Estimated by a model fitted to DFT

formula	symmetry	system	theory	result
hafnon (HfSiO4)	-	substitutional Sb on the Si sublattice paired with Te in place of one O atom	ML-estimated HSE06	complex binding energy, Sb_Si(+1) + Te_O(+2) → Sb_Si–Te_O(+3) -0.28 eV
monoclinic HfO2	-	complex of a N atom occupying an O site and Sc substituting for Hf	estimated HSE06	association energy for N_O(+4) + Sc_Hf(0) → N_O–Sc_Hf(+4) 1.66 eV
germanium	-	nearest-neighbour pair of Sb occupying one Ge site and Li at an interstitial site	ML-estimated HSE06	binding energy for Sb_Ge(+1) + Li_i(+1) → Sb_Ge–Li_i(+2) -0.3 eV
α-quartz SiO2	P3221	first-neighbour pair formed by one Nb atom in place of a host Si atom and C occupying one Si site	ML-estimated HSE06	binding energy evaluated at the valence band's top -0.16 eV
4H-SiC	-	complex of the C_Si substitutional defect and a single Mn interstitial at nearest-neighbour separation	ML-HSE06	charge-neutral pair binding energy 1.59 eV
rutile GeO2	P42/mnm	P at a site normally held by Ge with interstitial Cu as its nearest neighbour	ML-estimated HSE06	binding energy when E_F lies at the valence band's top -0.63 eV
rock-salt MgO	-	Al at a Mg site next to an extra, interstitial Mn atom	estimated HSE06	E_B (neutral) 1.22 eV
α-Al2O3	-	nearest-neighbor pair of Zn substituting for Al and Ta at an Al site	surrogate HSE06	fixed-charge binding energy (q = -2) -0.14 eV
β-Ga2O3	-	Hf substituting for Ga as a nearest neighbour of one N atom in an interstitial position	ML-HSE06	binding energy (positive if they attract) (Hf_Ga(+1) + N_i(0) → Hf_Ga–N_i(+1)) 0.18 eV
BN	F-43m	Ta on B's site next to interstitial H	ML-predicted HSE06	energy lowering upon pairing, Ta_B(0) + H_i(-1) → Ta_B–H_i(-1) 1.77 eV
diamond cubic Si	-	nearest-neighbor pair of a gold atom occupying a silicon site and aluminum replacing a silicon atom	ML-predicted HSE06	binding energy (positive if they attract) (Fermi level at the valence band's top) 1.27 eV
wurtzite AlN	-	H_i defect paired with one Se atom in place of a host N atom at nearest-neighbour distance	ML-HSE06	equilibrium binding energy at mid-gap 0.05 eV
beta-Si3N4	P63/m	Mn interstitial beside Si on the N site	ML-estimated HSE06	binding energy (positive if they attract) (Si_N(-1) + Mn_i(0) → Si_N–Mn_i(-1)) 0.93 eV
zinc-blende GaAs	-	C_Ga-Cu_i complex	ML-HSE06	pair binding energy for a Fermi level at the valence band's top 0.07 eV
crystalline InGaZnO4, with Ga and Zn ordered in rows	-	Te on O's site next to interstitial Fe	ML-estimated HSE06	equilibrium binding energy at mid-gap 0.38 eV